# Approximate values from a learned model for materials that may not exist (not simulated directly)

Q: What does ML-r2SCAN shifted to the HSE06 gap + SOC give for Pb2As5O9I (P-1)?
A: The predicted onset above band gap is 0.156 eV.